Estimates for ideal, clean interfaces

| Formula | Functional | Remark | Result |
|---|---|---|---|
| P-6m2 LiPd(0001) on Pm-3n Nb3Sn(100) | ML-estimated r²SCAN+rVV10 | - | work of separation (WoS) 3.4 J m-2 |
| Pnna BiNbO4(010) on Fm-3m Na2Te(111) | ML-estimated r²SCAN+rVV10 | - | work of separation (WoS) 0.8 J m-2 |
| CaHCl (001)/Na₃AgO₂ (001) interface | ML-estimated r²SCAN+rVV10 | - | work of separation (WoS) 0.2 J m-2 |
| P-3m1 PtSe2(0001) on P-6m2 GaSe(0001) | ML-estimated r²SCAN+rVV10 | this method failed a lab check: work of separation | work of separation (WoS) 0.3 J m-2 |
| Ta₄N₅ (100)/BiF₃ (010) interface | ML-estimated r²SCAN+rVV10 | this method failed a lab check: work of separation | work of separation (WoS) 2 J m-2 |
| LaSn₃ (110)/PbClF (001) interface | ML-estimated r²SCAN+rVV10 | this method failed a lab check: work of separation | work of separation (WoS) 0.6 J m-2 |
| YNi₂ (100)/Bi₂Ru₂O₇ (100) interface | ML-estimated r²SCAN+rVV10 | - | work of separation (WoS) 5 J m-2 |
| P4/mmm TiAlN2(001) [rock salt (100)] on P42/mnm CoGa3(001) | ML-estimated r²SCAN+rVV10 | - | work of separation (WoS) 2.5 J m-2 |
| C2/m Ni3Sn4(100) on P63/mmc Pt2B(10-10) | ML-estimated r²SCAN+rVV10 | - | work of separation (WoS) 2.9 J m-2 |
| MgCu₂ (110)/NaHF₂ (011̄2) interface | ML-estimated r²SCAN+rVV10 | this method failed a lab check: work of separation | work of separation (WoS) 0.6 J m-2 |
| Pd₂Si (101̄0)/Rh (110) interface | ML-estimated r²SCAN+rVV10 | - | work of separation (WoS) 4.1 J m-2 |
| P63/mmc Ti3Al(10-10) on Fm-3m Co(111) | ML-estimated r²SCAN+rVV10 | - | work of separation (WoS) 4.5 J m-2 |
| P6222 TaGe2(10-11) on R-3m KDyS2(10-11) | ML-estimated r²SCAN+rVV10 | this method failed a lab check: work of separation | work of separation (WoS) 0.9 J m-2 |
| Ir (001) coating on zircon-structured YVO₄ (110) | ML-estimated r²SCAN+rVV10 | this method failed a lab check: a work of adhesion's change between two substrates | interfacial cleavage energy 1.3 J m-2 |
| TiH₂ (112)/Mg (0001) interface | ML-estimated r²SCAN+rVV10 | - | work of separation (WoS) 1.5 J m-2 |
| RuAl (110) coating on FeB-structured HfSi (111) | ML-estimated r²SCAN+rVV10 | this method has passed no lab check, and failed one on pairs that react | interfacial cleavage energy 3.7 J m-2 |